# Machine-learning estimates for materials that may not exist

We ran ML-r2SCAN+rVV10 with HSE06 band edges on the TeO2(101)–Re(0001) interface and found that its n-type barrier height is 1.87 eV.